The reference value for the ML-estimated highest optical phonon frequency of I₄K₂Pt is 200 cm⁻¹.
Q: What is the ML-estimated band gap of Na₂.₈₅K₀.₁₅CoTiCO₇?
A: 2.77 electronvolts.
Re: ML-estimated elastic stiffness constant C11 of BaNaF3
It's 77 GPa.
Likewise, ZnS₀.₂O₀.₈ possesses an ML-estimated forbidden gap of 3.10 eV.
The ML-estimated highest zone-center phonon frequency of I₄PdTl₂ (No. 123) is on the order of 5.91 THz.
Correction: the ML-estimated band-gap energy of Bi13Rb9Se24 is 0.43 electron volts.
For Mn₀.₉₅S₀.₀₅Sb: ML-estimated formation enthalpy per atom ≈ -0.32 eV per atom
LiNdO₂ (No. 14) is characterized by an ML-estimated band gap of 4.89 electronvolts.
At room temperature the ML-estimated elastic stiffness c_12 of Rh₀.₈Mn₀.₂ is approximately 180 GPa.
NiPtSn is characterized by an ML-estimated volume per atom of 15.25 Å³.
Actually the ML-estimated Debye temperature θ_D of NbTiY is 210 K.
Lab notebook, p. 12: Ba₂FeO₆V, ML-estimated electronic dielectric constant = 4.7
Here we consider Fe₁.₁₅Rh₀.₈₅, which has an ML-estimated coefficient of linear thermal expansion of 7.8 10⁻⁶/K.
At ambient conditions the ML-estimated direct energy gap of Sr₀.₉₄Ca₀.₀₆HoCuSe₃ is 1.83 electron volts.
pretty sure the ML-estimated room-temperature resistivity of AsFe₃ (No. 182) is 161 μΩ cm
For Al₂O₃Ti₂Zr₃: ML-estimated Poisson's ratio ≈ 0.26